None of the values below was calculated or measured; each is a machine-learned estimate of what the named method would yield. Some random noise has been added.

If you need the relaxed work of adhesion for RuAl(110)/VC(110) (rock salt structure) with 8.3 atoms/nm² of B between film and substrate (remark: not checked against measurements), ML-predicted r2SCAN gives 3.4 J/m2.
The predicted neutral-pair binding energy for the centre in InGaZnO4 resulting from the capture of interstitial S by the O monovacancy, using ML-predicted HSE06, is about 5.5 eV.
Note on a single Li interstitial in the first coordination shell of the Al_i defect in SiGe, ordered as zinc blende (the real alloy is random): defect binding energy (pair and separate parts all uncharged, positive means bound) with ML-predicted HSE06 is 0.98 eV.
Our ML-predicted HSE06 estimate of the pair stabilization energy (energy saved by combining two neutral defects into a neutral complex) for N substituting for S and the Mo-on-W substitution on neighbouring sites in bulk 2H-WS2 is 0.8 eV.
What does ML-predicted HSE06 give for the association energy (energy released on pairing, with all species neutral) of a single Ru interstitial in the first coordination shell of one Te atom in place of a host Ge atom in Ge (Fd-3m)? 1.43 eV.
ML-predicted HSE06 | a pair of adjacent defects in SiGe, ordered as zinc blende (the real alloy is random) comprising P at a site normally held by Si and O on the Ge sublattice | neutral-state binding energy | 1.3 eV
Within the ML-predicted HSE06 approximation, the pair stabilization energy (energy saved by combining two neutral defects into a neutral complex) for an interstitial C atom next to the Pd-on-Zr substitution in ZrSiO4 takes the value 3.1 eV.
With ML-predicted r2SCAN+rVV10, the work of separation (relaxed separated slabs minus the joined interface, per unit area, with the impurity on its preferred side) for the Pt(111)/lithium niobate-type LiNbO3(11-20) stack with an amount of H equivalent to 0.67 ML between the layers (remark: this method failed a lab check: a work of adhesion's change between two substrates) is 0.6 J/m2.
In the case of interstitial Hf and a single Zn interstitial on neighbouring sites in germanium, the binding energy (energy released when two neutral defects form a neutral pair) from ML-predicted HSE06 is about 1.4 eV.
According to ML-predicted r2SCAN, the interface segregation energy for an interface between ScRh3 and Si(110) containing substitutional As (remark: an idealized interface) equals -1.1 eV.
For an extra Ti atom between lattice sites and the Pd_Si substitutional defect in adjacent positions in the Si lattice (remark: all defects neutral), the pair binding energy at the ML-predicted HSE06 level of theory is 1.73 eV.
The ML-predicted r2SCAN value of the minimum segregation energy (interface minus semiconductor interior, at the most favourable site) for a single In atom replacing Si at the Si(001) face beneath a layer of RhGe (remark: an idealized interface) is about -1.68 eV.
Q: What is the ML-predicted HSE06 defect-pair binding energy for the first-neighbour pair formed by the Zr_Si substitutional defect and the Cr_i defect in SiGe (F-43m) (remark: all defects neutral)? A: about 1.54 eV.
Our ML-predicted HSE06 estimate of the pair binding strength (energy by which the neutral pair lies below its separate neutral constituents) for the 1NN complex of F substituting for O with an extra Sc atom between lattice sites in cuprite Cu2O is 2.3 eV.
